Estimated by a model fitted to DFT

We ran surrogate r2SCAN+rVV10 on Au (001)/Ta-terminated 211 MAX-structured Ta2AlC (0001) (remark: this method has passed no lab check, and failed one on pairs that react) and found that its interfacial cleavage energy is 4.15 J m⁻².
We ran surrogate r2SCAN+rVV10 on the cubic KCl (100)/tetragonal CdGeAs2 (101) interface and found that its work of separation (WoS) is 0.23 J m⁻².
We ran surrogate r2SCAN+rVV10 on the fcc Pt (100)/TiSi2 (001) (Cmcm) interface and found that its work of separation (WoS) is 5.29 J m⁻².
We ran surrogate r2SCAN+rVV10 on the cubic BaMoO3 (110)/pyrochlore Bi2Ir2O7 (110) interface and found that its work of separation (WoS) is 1.82 J m⁻².
When the fcc Ni (100)/rhombohedral Sb (01-15) interface is calculated with surrogate r2SCAN+rVV10, the work of separation (WoS) is 2.28 J m⁻².
When P63/mmc TlInS2(0001) on I4/m Ga2Te5(100) is calculated with surrogate r2SCAN+rVV10, the work of separation (WoS) is 0.22 J m⁻².
When the fcc Ac (111)/orthorhombic PdSi (101) interface is calculated with surrogate r2SCAN+rVV10, the work of separation (WoS) is 2.59 J m⁻².
When the hexagonal Hf (0001)/hexagonal CdSe (0001)B interface is calculated with surrogate r2SCAN+rVV10 (remark: this method failed a lab check: work of separation), the work of separation (WoS) is 2.82 J m⁻².
We ran surrogate r2SCAN+rVV10 on P63/mmc Ru(0001) on P-62m TaN(11-20) and found that its work of separation (WoS) is 3.09 J m⁻².
We ran surrogate r2SCAN+rVV10 on the orthorhombic YF3 (010)/monoclinic ZrSe3 (001) interface and found that its work of separation (WoS) is 0.24 J m⁻².
When the trigonal IrGe4 (10-11)/fcc Pt (111) interface is calculated with surrogate r2SCAN+rVV10, the work of separation (WoS) is 3.25 J m⁻².
When the cubic DyH2 (110)/orthorhombic OsP2 (010) interface is calculated with surrogate r2SCAN+rVV10 (remark: this method failed a lab check: work of separation), the work of separation (WoS) is 2.13 J m⁻².
When the tetragonal MnIr (101)/cubic Fe4N (100) interface is calculated with surrogate r2SCAN+rVV10, the work of separation (WoS) is 4.4 J m⁻².
We ran surrogate r2SCAN+rVV10 on the hexagonal Hf (0001)/rhombohedral Sb2Te3 (0001) interface (remark: this method failed a lab check: work of separation) and found that its work of separation (WoS) is 1.85 J m⁻².
We ran surrogate r2SCAN+rVV10 on P41212 SiO2(001) on Fm-3m K2SnCl6(100) and found that its work of separation (WoS) is 1.58 J m⁻².
When the tetragonal SrGa4 (101)/tetragonal CuAu (101) interface is calculated with surrogate r2SCAN+rVV10, the work of separation (WoS) is 2.14 J m⁻².
When the cubic ZrRh3 (100)/P-AuBr (001) interface is calculated with surrogate r2SCAN+rVV10 (remark: this method failed a lab check: work of separation), the work of separation (WoS) is 1.36 J m⁻².
When Fm-3m Ir2P(100) on P63/mmc Ti2GaC(0001) is calculated with surrogate r2SCAN+rVV10, the work of separation (WoS) is 6.57 J m⁻².
When the orthorhombic BaGeO3 (001)/tetragonal La2Pd2O5 (110) interface is calculated with surrogate r2SCAN+rVV10, the work of separation (WoS) is 1.07 J m⁻².
When the cubic RuAl (100)/trigonal Co2AlSi2 (0001) interface is calculated with surrogate r2SCAN+rVV10, the work of separation (WoS) is 5.36 J m⁻².
We ran surrogate r2SCAN+rVV10 on the tetragonal InGaAs2 (112) [zincblende (110)]/SiO2 (100) (P41212) interface and found that its work of separation (WoS) is 1.46 J m⁻².
When Sr (001)/Sn-terminated 211 MAX-structured Ti2SnC (0001) is calculated with surrogate r2SCAN+rVV10 (remark: this method has passed no lab check, and failed one on pairs that react), the interfacial cleavage energy is 1.83 J m⁻².
We ran surrogate r2SCAN+rVV10 on Fe (110)/O-terminated delafossite-structured PtCoO2 (0001) (remark: this method has passed no lab check, and failed one on pairs that react) and found that its interfacial cleavage energy is 4.05 J m⁻².
When Cu (001)/MnP-structured PtSi (111) is calculated with surrogate r2SCAN+rVV10 (remark: this method has passed no lab check, and failed one on pairs that react), the interfacial cleavage energy is 2.94 J m⁻².
When P6422 TaSi2(10-10) on Pnma BaBr2(101) is calculated with surrogate r2SCAN+rVV10 (remark: this method failed a lab check: work of separation), the work of separation (WoS) is 0.88 J m⁻².
When the tetragonal TiGa3 (101)/tetragonal MgF2 (100) interface is calculated with surrogate r2SCAN+rVV10 (remark: this method failed a lab check: work of separation), the work of separation (WoS) is 0.62 J m⁻².
We ran surrogate r2SCAN+rVV10 on the orthorhombic ThS2 (100)/orthorhombic InPO4 (010) interface and found that its work of separation (WoS) is 0.97 J m⁻².
When the cubic BaNbO3 (110)/double perovskite Ca3WO6 (10-1) interface is calculated with surrogate r2SCAN+rVV10 (remark: this method failed a lab check: work of separation), the work of separation (WoS) is 2.58 J m⁻².
We ran surrogate r2SCAN+rVV10 on the fcc Ni (100)/hexagonal PbI2 (0001) interface (remark: this method failed a lab check: work of separation) and found that its work of separation (WoS) is 0.99 J m⁻².
When the kagome CoSn (20-21)/orthorhombic AlInN2 (110) [wurtzite (10-10)] interface is calculated with surrogate r2SCAN+rVV10 (remark: this method failed a lab check: work of separation), the work of separation (WoS) is 1.74 J m⁻².
When Pnma NiGe(001) on P42/mnm TiO2(100) is calculated with surrogate r2SCAN+rVV10 (remark: this method failed a lab check: work of separation), the work of separation (WoS) is 0.79 J m⁻².
When F-43m AlAs(110) on Pnma NdRhO3(001) is calculated with surrogate r2SCAN+rVV10, the work of separation (WoS) is 2.45 J m⁻².